These calculated values have been blurred a little, so none is exact.

The approximate HSE functional places the E_mig for 3D diffusion for diffusion of yttrium-site hafnium via yttrium vacancies in bixbyite Y2O3 (q = -2) at about 3.25 eV.
For a system consisting of diffusion of germanium-site titanium via germanium vacancies in rutile GeO2 (q = -4), the approximate r²SCAN upper bound to the energy barrier for migration in three dimensions is about 3.30 eV.
Entry for interstitial cobalt (Co_{i}) diffusion in zircon-type ZrSiO4 (q = +3) (remark: At the highest saddle the closed shell isn't the lowest electronic state; If the spin changes on the way, to 4 unpaired electrons, the barrier in r2SCAN could be as low as 1.07 eV; If the spin changes on the way, to 4 unpaired electrons, the barrier in HSE06 could be as low as 0.86 eV; If the spin changes on the way, to 2 unpaired electrons, the barrier in r2SCAN in the smaller cell could be as low as 1.23 eV): approximate r²SCAN upper bound to the energy barrier for migration in three dimensions = 3.60 eV.
The value we adopt for the approximate r2SCAN (VASP, relaxed, force limit: 0.01) segregation energy relative to the bulk of As for Si in plane 3 (site 3, with 4 Si as neighbours) at a contact of amorphous Co0.50Si0.50 on Si, sample 2 is -0.5 eV.
Q: What is the approximate r2SCAN+rVV10 work of separation (WoS) for AlAs(100) (F-43m) on a Rb2HgO2(001) (I4/mmm) substrate? A: about 0.6 J m-2.
Checked the approximate HSE06 with spin–orbit coupling change in n-type Schottky barrier height for a-Ti0.50(Si,Ge)0.50/Si0.5Ge0.5 (contact sample 3, dopant: B on Ge, plane 4, site 3, NN: 3 Ge, 1 Si) and got 0.72 eV.
Result for the germanium-oxygen pair (Ge_{Al}–O_{i}) in sapphire (Al2O3), approximate HSE level, E_b (> 0 is attractive) for (Ge_{Al}-O_{i})[+1] formed from Ge_{Al}[+1] + O_{i}[0]: about -0.42 eV.
For Bi2Ru2O7(111) (Fd-3m) on a BN(0001) (P63/mmc) substrate (remark: this method failed a lab check: work of separation), the work of separation (WoS) expected from approximate r2SCAN+rVV10 is 0.89 J m-2.
For a (11-24) grain boundary in ruthenium with carbon occupying interstitial position 2, the approximate r2SCAN (Ansatz, on a learned potential's structure, grain ang: 14, mesh ang: 32, relaxed ang: 10) average segregation energy per defect is -1.17 eV.
Evaluating the E_c(Ca0.5Pb0.5HfO3) - E_c(LaScO3) for LaScO3/Pb0.5Ca0.5HfO3, (001) orientation, at the in-plane lattice constant of LaScO3 (remark: this method failed a lab check: barrier for electrons) with approximate dielectric-dependent hybrid with spin–orbit coupling gives about -0.69 eV.
The value we adopt for the approximate HSE E_b (> 0 is attractive) for (Mg_{Hf}-W_{Hf})[-5] formed from Mg_{Hf}[-2] + W_{Hf}[-3] of the magnesium-tungsten pair (Mg_{Hf}–W_{Hf}) in ZrHfO4 (Pc, ordered alloy structure) (remark: some electrons of Mg_Hf–W_Hf(-5) may be the host's own; Mg_Hf–W_Hf(-5) may not be converged; some electrons of W_Hf(-3) may be the host's own) is -0.64 eV.
The entry for Sn on Ga's site next to a vacancy of O in beta-Ga2O3 (C2/m) (remark: at or just beyond a band edge in HSE06) records the approximate r²SCAN transition level ε(+1/-1) measured from the VBM as 3.96 eV.
In the approximate r²SCAN description of interstitial fluorine (F_{i}) diffusion in α-quartz SiO2 (q = -1), the upper bound to the energy barrier for migration in three dimensions is 0.5 eV.
For the magnesium-oxygen pair (Mg_{Si}–O_{N}) in β-Si3N4 (remark: the host may rearrange around Mg_Si–O_N(-3)), we find the approximate PBE0 transition level ε(-1/-3) measured from the VBM to be about 6.2 eV.
Method: approximate HSE; property: transition level ε(-1/-2) measured down from the CBM; structure: the phosphorus-vacancy pair (P_{Se}–V_{Se}) in 2H-WSe2 (remark: P_Se–v_Se(-2) has its parts in two layers); value: 0.11 eV.
With approximate HSE, the E_v(Si0.5Ge0.5) - E_v(Si) for the interface of Si0.5Ge0.5 on Si(001) (remark: the alloy is an ordered stand-in) is 0.31 eV.
